Estimates from a network trained on simulations for real and hypothetical materials.

At the ML-r2SCAN level, tetragonal In$_{4}$GaAu$_{4}$ [I4/mmm, No. 139] shows a plasma frequency ω$_{p}$ of 7.21 eV.